ML-r2SCAN meta-GGA gives PrAlO₃ (praseodymium aluminate) in I4/mcm an E_f of -3.58 eV/atom.
ML-r²SCANh gives Ag₂₄As₇CS₃₂ in Pmm2 an E_f of -0.13 eV/atom.
ML-r²SCAN+rVV10 predicts that PbZn15Ta8N24 in P1 has an E_f of -0.67 eV/atom.
ML-r²SCAN+U gives Na₃NpCl₆ in R-3 an E_f of -2.24 eV/atom.
ML-r2SCAN meta-GGA gives Zn₂ZrGeN₄ in P-3m1 an E_f of -0.46 eV/atom.
ML-r2SCAN meta-GGA gives ordered Ta₀.₈Nb₁.₂Ge in Imma an E_f of -0.44 eV/atom.
ML-r2SCAN meta-GGA gives ZrNbGe in Cmcm an E_f of -0.68 eV/atom.
ML-r²SCAN+rVV10 predicts that Cu₄PbTe₄ in C2/m has an E_f of -0.08 eV/atom.